Approximate values: calculated results with some random noise added.

The segregation energy from bulk InP for Mg substituting for Ga or In at the In0.5Ga0.5As/InP(001) interface (1.43×10¹⁴ per cm²), according to approximate HSE, is -0.06 eV.
Approximate HSE impurity energy at the interface relative to the Si interior for Se replacing Ge or Si at the interface between Si0.5Ge0.5 and the Si(111) substrate (1.95×10¹⁴ per cm²) (remark: the alloy is an ordered stand-in): -0.01 eV.
Our approximate r²SCAN estimate of the impurity energy at the interface relative to the Ge interior for Mg in place of Ge or Si at the interface of Ge on Si(111) (1.95×10¹⁴ per cm²) is 0.05 eV.
In the case of Sb in place of As or P at the interface of In0.5Ga0.5As on InP(001) (0.72×10¹⁴ per cm²), the segregation energy from bulk In0.5Ga0.5As from approximate r²SCAN is about -0.01 eV.
When an interstitial Li atom at the Si0.5Ge0.5-on-Si(001) interface (0.84×10¹⁴ per cm²) (remark: the alloy is an ordered stand-in) is treated with approximate r²SCAN, the impurity energy at the interface relative to the Si interior is -0.08 eV.
With approximate HSE, the segregation energy from bulk In0.5Ga0.5As for C in place of As or P at the interface of In0.5Ga0.5As on InP(001) (1.43×10¹⁴ per cm²) is 0.0 eV.
The entry for Ga replacing Ge or Si at the interface between Si0.5Ge0.5 and the Si(110) substrate (1.19×10¹⁴ per cm²) (remark: the alloy is an ordered stand-in) records the approximate r²SCAN segregation energy from bulk Si0.5Ge0.5 as 0.02 eV.
Turning to Se in place of N at the interface of AlN on GaN(0001) (2.85×10¹⁴ per cm²), the approximate r²SCAN segregation energy from bulk AlN amounts to about -0.94 eV.
Our approximate HSE estimate of the impurity energy at the interface relative to the Si interior for Cu_i at the Ge/Si(001) heterointerface (1.69×10¹⁴ per cm²) (remark: another sort of site lies lower) is 0.01 eV.
Question: For C replacing Ge or Si at the interface between Si0.5Ge0.5 and the Si(001) substrate (1.69×10¹⁴ per cm²) (remark: the alloy is an ordered stand-in), what is the impurity energy at the interface relative to the Si interior in approximate HSE? Answer: about -0.1 eV.
